All results below come from a machine-learned surrogate that estimates what the named method would give; none is a calculation or measurement. Some random noise has been added.

For the TiN (001)/MgO (110) stack with 8.0e14 carbon atoms per square centimetre between the layers (remark: this method failed a lab check: a work of adhesion's change between two substrates), the relaxed separation energy per unit area expected from estimated r²SCAN+rVV10 is 1.5 J/m^2.
The estimated r²SCAN prediction for the relaxed work of separation (cost per unit area of detaching the film, with the impurity on the more favourable face) of an interface holding an amount of carbon equivalent to 1/4 ML between Mo (110) and ZrC (110) (remark: not checked against measurements) is about 3.1 J/m^2.
Result for the Ga (010)/Sr-ended SrVO3 (001) boundary decorated with an amount of sulfur equivalent to 0.75 ML (remark: this method has passed no lab check, and failed one on pairs that react), estimated r²SCAN+rVV10 level, relaxed work of separation (impurity left on the energetically preferred surface): 0.9 J/m^2.
If estimated r²SCAN is used for Ta (110) on AlF3 (10-10) with 3.3e14 boron atoms per square centimetre between them (remark: not checked against measurements), the resulting separation energy per unit area (after relaxation, impurity kept on the side that minimizes the energy) is 0.74 J/m^2.
The estimated r²SCAN data give the work of adhesion (energy per area to part the interface into relaxed surfaces, leaving the impurity where the energy is lower) for AlF3 (01-12) covered first with 3.1 hydrogen atoms per square nanometre and then with Pb (111) (remark: not checked against measurements) as 0.2 J/m^2.
System: NiSi2 (110) covered first with 1.2e15 atoms/cm² of oxygen and then with NiAl (110) (remark: this method has passed no lab check, and failed one on pairs that react); functional: estimated r²SCAN+rVV10; interfacial work of separation (both surfaces relaxed, impurity retained by the one that binds it more strongly): 1.1 J/m^2.
For an interface holding nitrogen at 1/3 monolayer coverage between Cu (111) and Nb-ended NbB2 (0001) (remark: this method has passed no lab check, and failed one on pairs that react), the estimated r²SCAN+rVV10 work of adhesion (energy per area to part the interface into relaxed surfaces, leaving the impurity where the energy is lower) is about 3.2 J/m^2.
For the Bi (0001)/B-ended W2B (001) junction incorporating hydrogen at 8.9 atoms per nm² (remark: not checked against measurements), we find the estimated r²SCAN separation energy per unit area (after relaxation, impurity kept on the side that minimizes the energy) to be 0.2 J/m^2.
With estimated r²SCAN, the relaxed work of separation (impurity left on the energetically preferred surface) for B-ended HfB2 (0001) coated with Bi (0001), with 1.57 ML of phosphorus at the boundary (remark: not checked against measurements) is about 0.2 J/m^2.
Next is the Ag (111)/IrO2 (100) interface with 4.2 atoms of boron per square nanometre (remark: this method has passed no lab check, and failed one on pairs that react), where estimated r²SCAN+rVV10 puts the work of separation (relaxed separated slabs minus the joined interface, per unit area, with the impurity on its preferred side) at 0.7 J/m^2.
For Ru (0001) in contact with PbO (001) across an interface containing an amount of fluorine equivalent to 1/2 ML (remark: not checked against measurements), the relaxed separation work (lower of the values for leaving the impurity on the film or on the substrate) expected from estimated r²SCAN is about 0.7 J/m^2.
The estimated r²SCAN interfacial work of separation for a layer of TiN (001) on a substrate of α-cristobalite-structured SiO2 (001) with zirconium at a dose of 1.0e15 cm^-2 sandwiched between them (remark: not checked against measurements) is 2.5 J/m^2.
